A fitted model's guesses for possibly hypothetical materials (not simulated directly)

the In0.4375Al0.5625As–MgSe heterointerface on ZnTe(001) was studied in ML-HSE06 + SOC, where its predicted band gap of In0.4375Al0.5625As equals 1.20 eV. the In0.5Ga0.5As–CdS0.875Te0.125 heterointerface on ZnTe(001) was studied in ML-HSE06 + SOC, where its predicted band gap of In0.5Ga0.5As equals 0.351 eV.